# Predictions of a model fitted to DFT for real and hypothetical materials

Compound; Space group; System; Functional; Remark; Result
Ba4ZnAgPt2Rh2; Cm; -; ML-r2SCAN; -; Drude plasma energy ħΩ_p 2.43 eV
BaTiO3/SrZr0.75Hf0.25O3 on PbSnO3(001); -; -; an ML model of a dielectric-dependent hybrid + SOC; this method failed a lab check; barrier height for holes going from the first layer to the second layer 0.89 eV
cubic CdBe3O4; P-43m, #215; -; ML-HSE06; -; estimated band gap 4.44 eV
monoclinic CdSnP4; Cc, #9; -; ML-r2SCAN; -; modulus of rigidity 32.1 GPa
tetragonal SnGe2Si; I-42d, #122; temperature: 300; ML-r2SCAN; -; average lattice thermal conductivity κL at 300 K without isotope scattering (Boltzmann transport equation, r2SCAN) 35 W/mK
monoclinic NiSnSiO5; C2/c, #15; -; ML-r2SCAN; without LO-TO splitting; maximum zone-center phonon frequency (no LO-TO splitting) 976 cm^-1
amorphous Ni-Fe-Zr (17 at.% Fe and 17 at.% Zr, balance Ni); -; -; ML-r2SCAN; a learned potential made the glass; per-atom formation energy -0.15 eV atom⁻¹
amorphous SiMgSrON (20.9 at.% Si, 11.1 at.% Mg, 10.6 at.% Sr, 45.4 at.% O and 12.1 at.% N); -; -; ML-r2SCAN; a learned potential made the glass; estimated Eg (with band tails) 3.30 eV
vanadium nitride (100)/copper niobium sulfide (100) stack; -; -; ML-r²SCAN+rVV10 with HSE06 band edges; this method failed a lab check; φBn 0.68 eV
monoclinic LaCuTeS; P21/c, #14; nitrogen substituting for sulfur; ML-r²SCAN with HSE06 band edges; further charges may be stable; acceptor ionization energy (0/-1) 0.00 eV
rhombohedral Ni4Al3Ge; R3, #146; -; ML-r2SCAN; -; formation energy from the elements -0.54 eV atom⁻¹
monoclinic In2Si2O7; C2/m, #12; indium antisite on the silicon site; ML-r²SCAN with HSE06 band edges; further charges may be stable; (+1/0) thermodynamic transition level above the valence band edge 0.44 eV
amorphous Si91Sr6Y3 oxide; -; -; ML-r2SCAN; a learned potential made the glass; estimated Eg (with band tails) 4.70 eV
K4Zn2GeSi; Fdd2; -; ML-r2SCAN; -; modulus of rigidity 10.5 GPa
orthorhombic Ca2Cu3Ga5; Ibam, #72; -; ML-r²SCAN, quasi-harmonic to first order; -; r2SCAN-calculated average linear thermal expansivity at T = 300 K 16.9 ppm/K
monoclinic Zr2Sc3NbO12; P21, #4; -; ML-r2SCAN; -; formation energy from the elements -3.39 eV atom⁻¹